| Compound | Symmetry | Method | Result |
|---|---|---|---|
| Y8CN3S4 | R-3m | ML-r2SCAN | Drude plasma frequency 4.2 eV |
| Sc-Cu-Ga compound Sc6Cu5Ga | Cmmm | ML-r2SCAN | Drude plasma frequency 3.9 eV |
| Ti-Fe-Cu-Pt compound Ti8Fe3Cu4Pt15 | C2/m | ML-r2SCAN | Drude plasma frequency 2.7 eV |
| LiMg7B16 | P6/mmm | ML-r2SCAN | Drude plasma frequency 5.2 eV |
| YH2Si2 | P4/nmm | ML-r2SCAN | Drude plasma frequency 5.0 eV |
| zirconium beryllium carbide (ZrBe4C3) | R-3m | ML-r2SCAN | Drude plasma frequency 2.7 eV |
| SrTcTe3Pd2S2 | P-31c | ML-r2SCAN | Drude plasma frequency 1.8 eV |
| titanium tin telluride (TiSnTe4) | C2/m | ML-r²SCAN+rVV10 | Drude plasma frequency 2.7 eV |
| Sr6In3GaIr7Au4 | P4/mmm | ML-r2SCAN | Drude plasma frequency 2.7 eV |
| strontium zinc sulfide (Sr4ZnS2) | I4/mmm | ML-r2SCAN | Drude plasma frequency 2.0 eV |
| Ca8Al16InNi3Pd4 | P4/mmm | ML-r2SCAN | Drude plasma frequency 3.6 eV |
| YCo2GeP | I4mm | ML-r2SCAN | Drude plasma frequency 4.2 eV |
| Y10Co10Si3Au2 | I4/mmm | ML-r2SCAN | Drude plasma frequency 1.9 eV |
| La-Y-Mg-Ga compound La3Y3MgGa | I4/mmm | ML-r2SCAN | Drude plasma frequency 2.5 eV |
| Y-Sc-Au compound Y5ScAu4 | P4/mmm | ML-r2SCAN | Drude plasma frequency 3.6 eV |
| Sr-Ni-Al compound SrNiAl3 | Pnma | ML-r2SCAN | Drude plasma frequency 3.4 eV |
| Nb-Pd-Cu compound Nb2Pd9Cu | P4/mmm | ML-r2SCAN | Drude plasma frequency 2.8 eV |
| Y4SiPt3 | I4/mmm | ML-r²SCAN, from the Fermi surface | average plasma frequency 4.3 eV |
| Sc-Mg-Pd compound Sc6MgPd5 | Immm | ML-r2SCAN | Drude plasma frequency 4.3 eV |
| calcium palladium arsenide (CaPd2As2) | I4/mmm | ML-r²SCAN+rVV10, from the Fermi surface | average plasma frequency 4.9 eV |
| BiNbSe | C2/m | ML-r²SCAN+rVV10 | Drude plasma frequency 3.3 eV |
| CrTe3MoS | P3m1 | ML-r2SCAN | Drude plasma frequency 1.0 eV |
| ThMo2Ge2C | Pbcm | ML-r2SCAN | Drude plasma frequency 2.7 eV |
| PuNiGa | P-62m | ML-r2SCAN | Drude plasma frequency 1.7 eV |